Estimates from a network trained on simulations (not first-principles results)

According to ML-DFT (r2SCAN), InPd3Mg2La3 in Amm2, #38 has a shear modulus G of 22.7 GPa. At the ML-HSE06 + SOC level, the ZnSe/Zn0.5Cd0.5S heterojunction, (001) orientation, at the in-plane lattice constant of InP (remark: this method failed a lab check) shows an E_c(Zn0.5Cd0.5S) - E_c(ZnSe) of -0.25 eV. At the ML-r²SCAN+rVV10 with HSE06 band edges level, the trigonal BaMg2As2(0001)/orthorhombic MoO3(100) interface shows an E_v(BaMg2As2) - E_v(MoO3) of 2.79 eV. According to ML-r²SCAN+rVV10, an orthorhombic FeAl6(001)/cubic BaZrO3(100) stack (remark: this method failed a lab check) has an ideal work of separation (W_sep) of 1.64 J m⁻². According to ML-DFT (r2SCAN), the (210) surface of Al2SrSb2 in P2/m, #10 has an E_vac − E_VBM of 3.95 eV. At the ML-DFT (r2SCAN) level, Fe2TiSi2 in P4/mmm, #123 shows an estimated VBM–CBM gap of 0.00 eV. According to ML-DFT (r2SCAN), ScYCCl2 in P3m1, #156 (calculated at 300 K) has an isotopically pure lattice thermal conductivity of 8.1 W/(m·K). According to ML-DFT (r2SCAN), NdPrF6 in P321, #150 has an electron effective mass m* of 7.1 m0. At the ML-DFT (r2SCAN) level, potassium-silicon-nitrogen-hydrogen glass (27 at.% K, 16 at.% Si, 10 at.% N and 47 at.% H, 2.492 g/cm3) (remark: a learned potential made the glass) shows a static dielectric constant ε_0 of 10.6. At the ML-RPBE level, the (001) surface of Ag2CuY in P4/nmm, #129 shows a RPBE ΔE_ads(*N) of -0.19 eV. At the ML-r²SCANh level, KNbGe2WO9 in P63/mmc, #194 shows an ε_s of 10.4. At the ML-DFT (r2SCAN) level, the (10-1) surface of Li2SeO4·H2O in P21, #4 shows a surface formation energy of 0.33 J m⁻². At the ML-DFT (r2SCAN) level, Ag2Cu2Li2K2O5 in C2/c, #15 shows an electron effective mass m* of 5.4 m0. According to ML-DFT (r2SCAN), AuPt2CaB in P4mm, #99 has an estimated VBM–CBM gap of 0.00 eV. According to ML-r²SCAN+U and HSE06, CoCdY4Ba2O10 in P21, #4 has an ε_s of 21.0. According to an ML model of the study of a defect (r²SCAN+rVV10, against HSE06's band edges), H at an interstitial site (H_i) in Al2MgSiSb4 in I-4, #82 (remark: further charges may be stable) has a defect formation energy for a midgap Fermi level, minimized over the allowed atomic chemical potentials of 1.58 eV. At the ML-r²SCAN+rVV10 level, Mg4Ge7BAs15Se53 in P-1, #2 shows a heat of formation of -0.26 eV per atom. According to ML-DFT (r2SCAN), ScBe9Si3 in I4/mcm has a K_0 of 115 GPa. According to ML-hybrid DFT (HSE06), a Bi substitutional on Ge (Bi_Ge) in GeO2 in Fdd2, #43 (remark: further charges may be stable) has a charge-state transition level (0/-) referenced to the VBM of 3.16 eV. According to ML-r²SCAN+rVV10, Ag(111) on Sc-ended ScB2(0001) (aluminium diboride structure) (remark: this method failed a lab check) has a separation work of 2.78 J m⁻². At the ML-DFT (r2SCAN) level, Cu and Te on each other's sites in CuSbTe2 in Pnma (charge: 0) shows a site-exchange energy for two neighboring atoms of 2.13 eV. At the ML-DFT-PBEsol level, the (130) surface of PtCa2Sr in Cmcm, #63 shows a work function of 2.79 eV. At the ML-DFT (r2SCAN) level, Sn3Al2Ca3O12 in Ia-3d, #230 shows a heat of formation of -2.67 eV per atom. According to ML-DFT (r2SCAN), Ta4VZr2 in C2/m, #12 has an estimated VBM–CBM gap of 0.00 eV. At the ML-r²SCAN+rVV10 with HSE06 band edges level, P-3m1 SiTe2(10-10) on R-3c Al2O3(0001) (remark: this method failed a lab check) shows an n-type SBH of 5.58 eV. At the ML-DFT (r2SCAN) level, the Tc3Cu/a-ZrO2 interface (remark: a learned potential made the glass; this method failed a lab check) shows an effective work function of 4.20 eV. According to ML-r²SCAN with hybrid band edges, the a-Ge0.9Nd0.1O1.95/GaP interface (remark: a learned potential made the glass; this method failed a lab check; 4f levels left out) has an electron barrier height of 0.44 eV. At the ML-DFT (r2SCAN) level, Sn3Ga4Sm3LaAs in P-62m, #189 shows a room-temperature resistivity of 50 micro-ohm cm. At the ML-r²SCAN+rVV10 level, the (20-25) surface of Tl2GeTe2 in R-3m shows an E_vac − E_VBM of 4.15 eV. At the ML-DFT (r2SCAN) level, a-SiO2/(Ta,P)O_x/a-HfO2 (Ta:P = 75:25 in the interlayer) (remark: a learned potential made the glass; this method failed a lab check; the HfO2 is largely crystalline) shows a ΔV_T of -0.307 V. According to ML-DFT (r2SCAN), Ga10PdCa2 in I4/mmm, #139 has a K_0 of 71 GPa. At the ML-r²SCAN+rVV10 level, a two-layer Nb2SiTe4 slab (remark: this method failed a lab check) shows a work of adhesion (W_ad) of 0.327 J m⁻².